Estimated by a model fitted to DFT

{"formula": "rock-salt MgO", "case": "Mg vacancy immediately neighbouring the F interstitial", "xc": "estimated HSE06", "remark": "shallow levels aren't counted", "transition level above valence band (-1/-2) [eV]": 2.45}
{"formula": "monoclinic ZrO2", "sg": "P21/c", "case": "Hf_Zr substitution paired with a K atom at an interstitial site", "xc": "estimated HSE06", "remark": "shallow levels aren't counted", "location of ε(+1/-1) above the valence band edge [eV]": 5.09}